Approximate values from a learned model for known or invented materials (not calculations).

SrPd4Si2 [P42/mnm] by ML-DFT (r2SCAN) -> shear modulus G 45.8 GPa
tetragonal Zr4RuCe [No. 123] by ML-DFT (r2SCAN) -> shear modulus G 43.7 GPa
Ir(111) on LiCl(001) (rock salt structure) by ML-r2SCAN+rVV10 (remark: this method failed a lab check) -> work of separation (WoS) 0.47 J/m2
trigonal Rb3CeSb2O6 [No. 164] by ML-r2SCAN+U -> electron effective mass 1.16 mₑ
P6_3/mmc Dy(10-10)/I4_1/a SrAu2O4(101) interface by ML-r2SCAN+rVV10 with HSE06 band edges (remark: this method failed a lab check; 4f levels left out) -> n-type Schottky barrier height 0.91 eV
InGaP (In content 31.25%)/Al0.25Ga0.75As0.6875Sb0.3125 on a (001) GaAs substrate by ML-HSE06 + spin-orbit coupling (remark: this method failed a lab check) -> barrier height for electrons going from In0.3125Ga0.6875P to Al0.25Ga0.75As0.6875Sb0.3125 0.03 eV
tetragonal Ga6In [No. 125], In interstitial migration, path: the easiest by ML-r2SCAN on a learned potential's paths -> activation energy for migration 0.21 eV
orthorhombic SrMgSe2 [No. 31] by ML-DD-RSH-CAM with spin-orbit coupling -> estimated energy gap 3.73 eV
layered perovskite NiRb2F4 by ML-DFT (r2SCAN) -> estimated energy gap 3.39 eV
Y5SbSe5 [C2/m] by ML-hybrid DFT (HSE06) -> estimated energy gap 0.00 eV
tetragonal HgNa4OF4 (120) surface [No. 84] by ML-DFT (r2SCAN) -> surface energy 0.37 J/m2
ZrO2 with a V3Pd overlayer, interfacial oxygen 7 nm⁻² by ML-DFT (r2SCAN) (remark: a learned potential made the glass; this method failed a lab check) -> effective workfunction Φ_eff 4.21 eV
orthorhombic TiYN [No. 65] by ML-r2SCAN, quasi-harmonic to first order -> r²SCAN orientation-averaged coefficient of linear thermal expansion at 300 K 6.9 ppm/°C
rhombohedral IrSr2Pd [No. 160] by ML-DFT (PBEsol) -> electrical resistivity at 300 K 20.5 μΩ·cm
hexagonal HgSHF [No. 186] by ML-hybrid DFT (HSE06) -> estimated energy gap 2.11 eV
InAs/ZnMgTe (Zn content 93.75%) on a (001) InSb substrate by ML-HSE06 + spin-orbit coupling (remark: this method failed a lab check) -> barrier height for electrons going from InAs to Zn0.9375Mg0.0625Te 1.47 eV